ErZr28Si9B7 in I-43m, (110) surface by ML-DFT (r2SCAN) -> surface formation energy 2.0 J m-2
Hf-Ga-Al compound Hf2GaAl3 in P63/mmc, (0001) face by ML-DFT (PBEsol) -> surface formation energy 1.8 J m-2
Sc2Sn in I4/mcm, (211) surface by ML-DFT (r2SCAN) -> surface formation energy 1.1 J m-2
Co(210) in P4132 by ML-DFT (r2SCAN) -> surface formation energy 2.5 J m-2
Sm3Ga8 in Immm, (112) surface by ML-DFT (r2SCAN) -> surface formation energy 1.0 J m-2
Mg2Al5 in R-3m, (0001) surface by ML-DFT (LDA) -> surface formation energy 0.9 J m-2
thorium silicide (ThSi) in Cmcm, (021) face by ML-r2SCAN+rVV10 -> surface formation energy 1.4 J m-2
Ni-Ag compound NiAg2 in P6/mmm, (0001) face by ML-DFT (r2SCAN) -> surface formation energy 1.1 J m-2
InNbSSe(10-10) in P3m1 by ML-DFT (r2SCAN) -> surface formation energy 0.6 J m-2
lead zirconium titanium oxide (Pb3ZrTi2O9) in Cm, (10-1) face by ML-r2SCAN+rVV10 -> surface formation energy 1.1 J m-2
As4In2MgSi(10-1) in C2 by ML-r2SCAN+rVV10 -> surface formation energy 0.8 J m-2
uranium zirconium nitride (UZr3N4) in P2/c, (010) face by ML-DFT (r2SCAN) -> surface formation energy 1.6 J m-2
BiIrPb3Pt10Rh6(110) in Pm-3m by ML-DFT (r2SCAN) -> surface formation energy 1.4 J m-2
Pd8RhRuSi4(10-11) in R32 by ML-DFT (r2SCAN) -> surface formation energy 1.6 J m-2
Na2Se·5H2O(100) in Cmcm by ML-r2SCAN+rVV10 -> surface formation energy 0.3 J m-2
zinc aluminum selenide (ZnAl2Se4) in P-42m, (001) face by ML-r2SCAN+rVV10 -> surface formation energy 0.6 J m-2
BaGe2O7Zr(100) in C2 by ML-DFT (r2SCAN) -> surface formation energy 1.1 J m-2
CdMg4Se4S in R3m, (11-20) surface by ML-r2SCAN+rVV10 -> surface formation energy 0.6 J m-2
Au3Cs2SbTe2(10-1) in P21 by ML-r2SCAN+rVV10 -> surface formation energy 0.3 J m-2
Ca7Cd16GeSb16 in C2/m, (110) surface by ML-DFT (r2SCAN) -> surface formation energy 0.4 J m-2
scandium iron ruthenium phosphide (ScFeRuP2) in I-4m2, (301) face by ML-DFT (r2SCAN) -> surface formation energy 1.6 J m-2
chromium copper oxide (Cr3CuO5) in P21/m, (001) face by ML-r2SCAN+U+rVV10 -> surface formation energy 1.5 J m-2
rubidium copper bromide (RbCuBr2) in C2/c, (110) face by ML-r2SCAN+rVV10 -> surface formation energy 0.2 J m-2
zinc bromide (ZnBr2) in I41/acd, (112) face by ML-r2SCAN+rVV10 -> surface formation energy 0.3 J m-2
KLi2NaS4Te4U4(010) in Cmcm by ML-DFT (r2SCAN) -> surface formation energy 0.3 J m-2
hafnium telluride (HfTe5) in Cmcm, (041) face by ML-rev-vdW-DF2 -> surface formation energy 0.2 J m-2
cesium indium aluminum telluride (Cs3In2AlTe6) in I4/mcm, (213) face by ML-r2SCAN+rVV10 -> surface formation energy 0.3 J m-2
CaTa2MoO9 in P1, (1-21) surface by ML-r2SCAN+rVV10 -> surface formation energy 1.1 J m-2
Ni-Fe-Ga compound Ni6FeGa in I41/amd, (103) face by ML-DFT (r2SCAN) -> surface formation energy 2.3 J m-2
lithium copper germanide (LiCuGe2) in Fm-3m, (331) face by ML-DFT (r2SCAN) -> surface formation energy 0.4 J m-2
Mo-Zn compound Mo3Zn in Pm-3n, (110) face by ML-DFT (r2SCAN) -> surface formation energy 2.9 J m-2
Ni-Cu-Zn compound NiCu2Zn6 in P-3m1, (0001) face by ML-DFT (r2SCAN) -> surface formation energy 1.1 J m-2